# A fitted model's guesses for possibly hypothetical materials (not simulated directly)

With ML-r2SCAN, we obtain for Si0.71Al0.15Y0.14O1.855 glass (remark: a learned potential made the glass) an energy of formation per atom of -3.1 eV per atom.
With ML-r2SCAN+D3, we obtain for Ge13Sb18Se55Te14 glass (remark: a learned potential made the glass) an energy of formation per atom of -0.1 eV per atom.
With ML-r2SCAN+D3, we obtain for Ga4Ge42Si15Te39 glass (remark: a learned potential made the glass) an energy of formation per atom of 0.0 eV per atom.
Calculations on Si0.84La0.16OxNy glass (N/(N+O) = 0.23) with ML-r2SCAN (remark: a learned potential made the glass) yield an energy of formation per atom of -2.5 eV per atom.